formula, space group, case, functional, predicted forbidden gap width at the crystal surface [eV]
SbSe2, C2/m, (111) surface plane, ML-r²SCAN+rVV10, 0.88
PtO2, Pnnm, (101) surface, ML-r2SCAN meta-GGA, 0.00
MgPt4S8, P-1, (10-1) surface plane, ML-r2SCAN meta-GGA, 0.32
FrO8P2Sb, P-3, (10-12) surface plane, ML-r2SCAN meta-GGA, 2.47